compound; symmetry; theory; remark; result
bismuth aluminum telluride BiAl3Te3; Cmc2_1; ML-r2SCAN; -; high-frequency dielectric constant ε∞ (r2SCAN) 8.4
amorphous Al0.57Si0.43O1.49N0.15; -; an ML model of a learned potential; -; ρ 2.66 g/cm³
BaPd3Si; Imma; ML-r2SCAN; without LO-TO splitting; top zone-centre optical mode 376 cm^-1
interface of In0.25Al0.125Ga0.625N with GaN, pseudomorphic on GaN(10−10); -; ML-HSE06 + SOC; this method failed a lab check; ΔEv (In0.25Al0.125Ga0.625N relative to GaN) 0.15 eV